Estimates for ideal, clean interfaces

Task: estimate the estimated r²SCAN+rVV10 result for the hexagonal TaGe2(10-10)/orthorhombic Si2CN4(100) interface (remark: this method failed a lab check: work of separation).
Answer: work of separation 2 J/m²

Task: estimate the estimated r²SCAN+rVV10 result for Pt(001) on NbC(110) (rock salt structure) (remark: this method has passed no lab check, and failed one on pairs that react).
Answer: work of separation 4.7 J/m²

Q: What does estimated r²SCAN+rVV10 give for the K(110)–C-terminated WC(0001) interface (remark: this method has passed no lab check, and failed one on pairs that react)?
A: The work of separation is 1.6 J/m².

Q: What does estimated r²SCAN+rVV10 give for the tetragonal NbTe4(110)/orthorhombic KAuO2(011) interface (remark: this method failed a lab check: work of separation)?
A: The work of separation is 0.3 J/m².

Task: estimate the estimated r²SCAN+rVV10 result for the rhombohedral CuAlO2(01-12)/tetragonal HfO2(001) interface.
Answer: work of separation 1 J/m²

Q: What does estimated r²SCAN+rVV10 give for the cubic PtIn2(111)/hexagonal Sc5Si3(0001) interface?
A: The work of separation is 2.4 J/m².

Q: What does estimated r²SCAN+rVV10 give for the cubic Ag(111)/cubic LaB6(111) interface?
A: The work of separation is 1.6 J/m².

Q: What does estimated r²SCAN+rVV10 give for the cubic Fe3Si(100)/tetragonal CuAu(001) interface?
A: The work of separation is 4.2 J/m².

Q: What does estimated r²SCAN+rVV10 give for P4/mmm TiAlN2(001) [rock salt (100)] on I4/mmm Pt2Si(101)?
A: The work of separation is 2.7 J/m².

Q: What does estimated r²SCAN+rVV10 give for the hexagonal PdTe(0001)/hexagonal Ti3AlC2(0001) interface?
A: The work of separation is 3.8 J/m².

Q: What does estimated r²SCAN+rVV10 give for Fm-3m Ca(111) on R-3m RbLuS2(0001) (remark: this method failed a lab check: work of separation)?
A: The work of separation is 0.2 J/m².

Task: estimate the estimated r²SCAN+rVV10 result for the cubic VN(100)/cubic Ir(100) interface.
Answer: work of separation 3.3 J/m²